ML estimates for materials that may not exist

| Compound | Symmetry | Method | Estimated optical absorption onset relative to Eg [eV] |
|---|---|---|---|
| C11H10F2O2 | P-1 | ML-r2SCAN+rVV10 shifted to the HSE06 gap | 0.05 |
| Br6In2Sn | R3 | ML-r2SCAN+rVV10 shifted to the HSE06 gap | 0.19 |
| HfLi2SSe2 | Immm | ML-r2SCAN shifted to the HSE06 gap | 0.40 |
| Ca3CrN4 | Pnma | ML-r2SCAN shifted to the HSE06 gap | 0.17 |
| CrGaS3 | Cmc2_1 | ML-r2SCAN+rVV10 shifted to the HSE06 gap | 0.27 |
| CrF7Pt | P2_1/c | ML-r2SCAN shifted to the HSE06 gap | 0.12 |
| Ca2CeN6V2 | I4/mmm | ML-r2SCAN shifted to the HSE06 gap | 0.25 |
| LiMg2N4Tc | Pmn2_1 | ML-r2SCAN shifted to the HSE06 gap | 0.15 |
| Rb4SrU3O12 | Im-3m | ML-r2SCAN shifted to the HSE06 gap | 0.30 |
| HfMn2Se4 | P4_122 | ML-r2SCAN+rVV10 shifted to the HSE06 gap | 0.74 |
| BeCrO(PO4) | C2/c | ML-r2SCAN+U shifted to the HSE06 gap | 0.23 |
| Mn3O8Pt | R-3m | ML-r2SCAN+U+rVV10 shifted to the HSE06 gap | 0.26 |
| RbGeIO6 | P312 | ML-r2SCAN shifted to the HSE06 gap | 0.59 |
| Ba3O8Ta2 | C2/m | ML-r2SCAN shifted to the HSE06 gap | 0.33 |
| wurtzite-stannite copper zinc silicon sulfide | - | ML-r2SCAN shifted to the HSE06 gap | 0.18 |
| GaIn2LaS9Y2 | R3 | ML-r2SCAN+rVV10 shifted to the HSE06 gap | 0.20 |
| K2BaTh2Mo6O24 | P-1 | ML-r2SCAN shifted to the HSE06 gap | 0.04 |
| Fe2Ti3V(AsO4)6 | P1 | ML-r2SCAN+U shifted to the HSE06 gap | 0.07 |
| Ba5C5Ge2Si3 | P2 | ML-r2SCAN shifted to the HSE06 gap | 0.19 |
| InScSe2Te2Zn | C2 | ML-r2SCAN+rVV10 shifted to the HSE06 gap | 0.35 |
| LiVO3 (lithium metavanadate) | R-3 | ML-r2SCAN shifted to the HSE06 gap | 0.07 |
| CoSb2TeS3 | Imm2 | ML-r2SCAN shifted to the HSE06 gap | 0.24 |
| AlAuCd2Se4 | I-42m | ML-r2SCAN+rVV10 shifted to the HSE06 gap | 0.08 |
| Cl6K4Sn | Cmcm | ML-r2SCAN shifted to the HSE06 gap with spin–orbit coupling | 0.06 |